* Y₂SiW₂N₄ (Amm2), neutral Y vacancy, Y-rich regime: ML-r2SCAN E_f 4.78 eV
* a-Ge₁₈P₁₃Te₆₉: ML-r2SCAN with HSE06's shift (remark: a learned potential made the glass; this method failed a lab check) estimated Tauc gap 0.55 eV